# Machine-learning estimates for real and hypothetical materials

Crystal & Symmetry & System & Theory & Defect formation enthalpy ΔH$_{f}$ [eV] \\
\hline
hexagonal ZnRhGa & P-62m, hexagonal & neutral Zn-site vacancy, zinc chemical potential at its upper limit & ML-r²SCAN & 1.14 \\
monoclinic Y$_{6}$Si$_{3}$SeS$_{2}$ & C2/m, monoclinic & neutral Se-site vacancy, selenium chemical potential at its upper limit & ML-r²SCAN & 4.81 \\
cubic Cd$_{3}$MgS$_{4}$ & P-43m, cubic & neutral Cd-site vacancy, cadmium chemical potential at its upper limit & ML-r²SCAN & 4.55 \\
hexagonal Sb$_{4}$AsS$_{7}$ & P6/mmm, hexagonal & neutral S-site vacancy, sulfur chemical potential at its upper limit & ML-r2SCAN+rVV10 & 0.49 \\
TlTmHfSe4 & P-1 & neutral Se vacancy, Se-rich & ML-r2SCAN+rVV10 & 3.94 \\
Hf13Ti3C16 & P-6m2 & neutral C vacancy, C-rich & ML-r²SCAN & 0.41 \\
triclinic Ca$_{4}$Sc$_{7}$HfTi$_{4}$AsS$_{23}$ & P1, triclinic & neutral S-site vacancy, sulfur chemical potential at its upper limit & ML-r2SCAN+rVV10 & 3.40 \\
monoclinic MnCoSi$_{2}$ & P2$_{1}$, monoclinic & neutral Co-site vacancy, cobalt chemical potential at its upper limit & ML-r²SCAN & 1.20 \\
C5H13ClN2O2 & P21 & neutral O vacancy, O-rich & ML-r²SCAN & 2.99 \\
tetragonal Li$_{2}$BaTiSe$_{4}$ & I-42m, tetragonal & neutral Se-site vacancy, selenium chemical potential at its upper limit & ML-r2SCAN+rVV10 & 4.01 \\
orthorhombic Mg$_{2}$Ag$_{5}$Al$_{5}$ & Pmmm, orthorhombic & neutral Al-site vacancy, aluminum chemical potential at its upper limit & ML-GGA-PBEsol & 0.59 \\
monoclinic K$_{8}$BaSr$_{7}$Ti$_{8}$O$_{28}$ & P2$_{1}$/m, monoclinic & neutral O-site vacancy, oxygen chemical potential at its upper limit & ML-r2SCAN+U & 5.89 \\
monoclinic LiNb$_{3}$O$_{8}$ & C2/c, monoclinic & neutral O-site vacancy, oxygen chemical potential at its upper limit & ML-r²SCAN & 5.36 \\
monoclinic Al$_{39}$ScN$_{40}$ & Cm, monoclinic & neutral N-site vacancy, nitrogen chemical potential at its upper limit & ML-r²SCAN & 5.21 \\
monoclinic BeCdZn$_{2}$P$_{4}$ & Pc, monoclinic & neutral Cd-site vacancy, cadmium chemical potential at its upper limit & ML-r²SCAN & 1.86 \\
rhombohedral Cu$_{4}$Zr$_{6}$N$_{6}$Se$_{5}$ & R-3m, rhombohedral & neutral N-site vacancy, nitrogen chemical potential at its upper limit & ML-r²SCAN & 3.01 \\
hexagonal Ca$_{3}$PtIn$_{3}$Sn$_{2}$ & P-62m, hexagonal & neutral Ca-site vacancy, calcium chemical potential at its upper limit & ML-r²SCAN & 2.82 \\
IrAsS & P213 & neutral As vacancy, As-rich & ML-r²SCAN & 4.61 \\
tetragonal Ca$_{2}$Ti$_{10}$Co$_{3}$Te$_{22}$ & I4/mmm, tetragonal & neutral Te-site vacancy, tellurium chemical potential at its upper limit & ML-r²SCAN & 2.15 \\
monoclinic AlO(NO$_{3}$) & P2$_{1}$/c, monoclinic & neutral O-site vacancy, oxygen chemical potential at its upper limit & ML-r²SCAN & 1.33 \\
CsHfTiN3 & Cmcm & neutral N vacancy, N-rich & ML-r²SCAN & 3.36 \\
Nb6Mo7 & P3 & neutral Mo vacancy, Mo-rich & ML-r²SCAN & 3.02 \\
rhombohedral NaLiGe & R-3m, rhombohedral & neutral Ge-site vacancy, germanium chemical potential at its upper limit & ML-LDA & 1.61 \\
orthorhombic Mn$_{2}$Pd$_{3}$S$_{8}$ & Pbam, orthorhombic & neutral S-site vacancy, sulfur chemical potential at its upper limit & ML-r²SCAN & 1.54 \\